Predictions of a model fitted to DFT for known or invented materials:

Crystal & Method & Remark & Refractive index at 633 nm \\
\hline
melt-quenched amorphous Hf$_{0.78}$Al$_{0.15}$Zr$_{0.07}$O$_{0.943}$N$_{0.655}$ & ML-r2SCAN with HSE06's shift & a learned potential made the glass; this method failed a lab check & 2.364 \\